Estimated by a model fitted to DFT

Within estimated r2SCAN+rVV10, I4_1md NbAs(103) with a Cmcm YGe3(001) overlayer is found to have a work of separation of 1.67 J/m².

Within estimated r2SCAN+rVV10, P6/mmm MgB2(10-11) on P-3m1 BaMg2As2(0001) (remark: this method failed a lab check: work of separation) is found to have a work of separation of 0.99 J/m².